A fitted model's guesses for possibly hypothetical materials (not first-principles results).

crystal; theory; remark; barrier height Φ_Bn [eV]
monolayer α-In2Se3 (tetrahedral In down) on graphite; ML-r²SCAN+rVV10 with HSE06 band edges; this method failed a lab check; 0.54
single-layer PtTe2 supported on PtTe; ML-r²SCAN+rVV10 with HSE06 band edges; this method failed a lab check; 0.79
monolayer Bi2Se3 on MoSi2(110); ML-r²SCAN+rVV10 with HSE06 band edges; this method failed a lab check; -0.78
single-layer WSi2N4 supported on IrO2 (110); ML-r²SCAN+rVV10 with HSE06 band edges; this method failed a lab check; 2.16
single-layer MoSi2N4 supported on NiTe2; ML-r²SCAN+rVV10 with HSE06 band edges; this method failed a lab check; 0.95
single-layer ZrSe2 supported on RhTe2; ML-r²SCAN+rVV10 with HSE06 band edges; this method failed a lab check; 0.27
single-layer GaS supported on Zn (10-10); ML-r²SCAN+rVV10 with HSE06 band edges; this method failed a lab check; 0.74
single-layer SnSe supported on PdBi2; ML-r²SCAN+rVV10 with HSE06 band edges; this method failed a lab check; 0.60